Surrogate-model predictions

monoclinic HfO2, interstitial Li atom paired with the Nb_Hf substitutional defect at nearest-neighbour distance / surrogate HSE06 / complex binding energy for total charge 0: 0.54 eV
zinc-blende ZnSe (F-43m), lithium interstitial beside a potassium interstitial / ML-estimated HSE06 / equilibrium binding energy at the valence band's top: -0.3 eV
diamond cubic Si, F_i interstitial beside a Se atom occupying a Si site / surrogate HSE06 / equilibrium binding energy at mid-gap: 1.16 eV
wurtzite AlN, nearest-neighbour pair of one Li atom in an interstitial position and the Ca_Al substitutional defect / surrogate HSE06 / equilibrium binding energy at the conduction band's bottom: 0.7 eV
β-Ga2O3, Be occupying one Ga site next to one Mn atom in an interstitial position / ML-HSE06 / fixed-charge binding energy (q = 0): 1.08 eV
3C-SiC (F-43m), 1NN complex of C on the Si sublattice with Co at an interstitial site / ML-HSE06 / neutral complex dissociation energy: 0.76 eV
rhombohedral LaAlO3, first-neighbour pair formed by the O interstitial and Mo substituting for La / estimated HSE06 / neutral complex dissociation energy: 1.24 eV
bulk 2H-WS2, fluorine replacing a sulfur atom beside carbon in place of one sulfur atom / surrogate HSE06 / binding energy (positive if they attract) (C_S(-1) + F_S(+1) → C_S–F_S(0)): 0.8 eV
quartz (SiO2) (P3221), first-neighbour pair formed by an extra Li atom between lattice sites and the O vacancy / ML-estimated HSE06 / binding energy (positive if they attract) (v_O(0) + Li_i(+1) → v_O–Li_i(+1)): -0.11 eV
orthorhombic Si2N2O, S-on-N substitution and the Mn_Si substitutional defect side by side / ML-predicted HSE06 / binding energy (positive if they attract) (Mn_Si(-2) + S_N(-1) → Mn_Si–S_N(-3)): -0.34 eV
wurtzite GaN (P63mc), W_Ga-Zn_Ga complex / surrogate HSE06 / binding energy of the pair in charge state 0: 0.58 eV
zinc-blende GaAs (F-43m), Sr_Ga-V_Ga complex / ML-predicted HSE06 / binding energy associated with Sr_Ga(-1) + v_Ga(-3) → Sr_Ga–v_Ga(-4): -0.33 eV
rutile SnO2, complex of an In_Sn substitution and Sr on the Sn site / ML-HSE06 / association energy for In_Sn(0) + Sr_Sn(0) → In_Sn–Sr_Sn(0): 0.94 eV
HfZrO4 (Pc), Mg substituting for Hf paired with a Na_Zr substitution, an ordered alloy / ML-estimated HSE06 / energy released by the reaction Mg_Hf(0) + Na_Zr(0) → Mg_Hf–Na_Zr(0): 1.47 eV
rock-salt MgO, C_O-Cl_i complex / surrogate HSE06 / binding energy (positive if they attract) (C_O(0) + Cl_i(+1) → C_O–Cl_i(+1)): 2.19 eV
corundum (Al2O3), Be on Al's site next to Ti on Al's site / surrogate HSE06 / binding energy associated with Be_Al(-1) + Ti_Al(+1) → Be_Al–Ti_Al(0): 0.77 eV
hexagonal BN, complex of Ge on the B site and Ta replacing a B atom / ML-HSE06 / binding energy (positive if they attract) (Ge_B(-1) + Ta_B(-1) → Ge_B–Ta_B(-2)): 0.8 eV
bixbyite In2O3, Y substituting for In paired with an Y atom occupying an In site / ML-HSE06 / binding energy (positive if they attract) (between neutral defects): -0.02 eV
monoclinic ZrO2 (P21/c), N in place of one O atom paired with P substituting for Zr / ML-predicted HSE06 / pair binding energy (N_O(-1) + P_Zr(+1) → N_O–P_Zr(0)): 0.99 eV
fluorite CaF2, complex of indium replacing a calcium atom and interstitial sodium / ML-HSE06 / binding energy of the +2 complex: -0.28 eV
zinc-blende GaP (F-43m), vacancy left by a missing P atom adjacent to a single C interstitial / estimated HSE06 / complex binding energy, v_P(+1) + C_i(0) → v_P–C_i(+1): 2.45 eV
zinc-blende GaSb (F-43m), Re at a Ga site next to a Ga interstitial / surrogate HSE06 / stabilization energy of the pair in Re_Ga(+1) + Ga_i(+1) → Re_Ga–Ga_i(+2): 0.55 eV
zinc-blende SiGe (F-43m), complex of one S atom in place of a host Ge atom and Sc on the Si sublattice at nearest-neighbour separation, an ordered alloy / ML-predicted HSE06 / charge-conserving binding energy for S_Ge(0) + Sc_Si(-1) → S_Ge–Sc_Si(-1): 1 eV
quartz-type GeO2, Te on O's site next to a vacancy of O / surrogate HSE06 / binding energy with the Fermi level at the host's own trapped hole's level: -0.85 eV
zinc-blende InP, one As atom in place of a host In atom paired with a single O atom replacing P at nearest-neighbour distance / ML-HSE06 / binding energy in the neutral charge state: 1.18 eV
carbon (C) (Fd-3m), complex of Al at a substitutional site and vanadium at a substitutional site / surrogate hybrid DFT (HSE06) / E_b (neutral pair from neutral constituents, positive if bound): 2.65 eV
beta-Si3N4 (P63/m), first-neighbour pair formed by the N_Si substitutional defect and one La atom in place of a host Si atom / estimated HSE06 / energy lowering upon pairing, La_Si(-1) + N_Si(-5) → La_Si–N_Si(-6): -0.48 eV
cubic Y2O3 (Ia-3), Mg_Y substitutional defect paired with a single Al atom replacing Y at nearest-neighbour distance / surrogate HSE06 / binding energy (attraction positive) for Al_Y(0) + Mg_Y(-1) → Al_Y–Mg_Y(-1): 0.21 eV
wurtzite ZnO, Li_i defect as a nearest neighbour of one K atom in place of a host Zn atom / estimated HSE06 / energy lowering upon pairing, K_Zn(-1) + Li_i(+1) → K_Zn–Li_i(0): 0.7 eV
2H-MoS2, Cu interstitial beside Cl in place of one S atom / ML-HSE06 / fixed-charge binding energy (q = -1): 0.44 eV